crystal & method & intergranular segregation free energy [eV] \\
\hline
tungsten containing dissolved barium at 800 kelvin & ML-r²SCAN & -3.06 \\
iridium containing dissolved carbon at 400 kelvin & ML-r²SCAN & -1.24 \\
platinum containing dissolved zirconium at 400 kelvin & ML-r²SCAN & -0.26 \\
molybdenum containing dissolved lanthanum at 700 kelvin & ML-r²SCAN & -2.15 \\
H solute in hcp Co at 550 K & ML-r²SCAN & -0.18 \\
gold containing dissolved iodine at 450 kelvin & ML-r²SCAN & -0.74 \\
molybdenum containing dissolved sodium at 900 kelvin & ML-r²SCAN & -1.12 \\
aluminum containing dissolved sodium at 450 kelvin & ML-r²SCAN & -0.84 \\
tantalum containing dissolved magnesium at 550 kelvin & ML-r²SCAN & -0.64 \\
iridium containing dissolved hydrogen at 700 kelvin & ML-r²SCAN & -0.55 \\
C solute in hcp Co at 400 K & ML-r²SCAN & -0.58 \\
Y in Ag at 600 K & ML-r²SCAN & -0.40 \\
platinum containing dissolved iridium at 750 kelvin & ML-r²SCAN & 0.05 \\
ruthenium containing dissolved boron at 700 kelvin & ML-r²SCAN & -1.63 \\
cobalt containing dissolved gallium at 400 kelvin & ML-r²SCAN & -0.21 \\
aluminum containing dissolved gold at 450 kelvin & ML-r²SCAN & -0.46 \\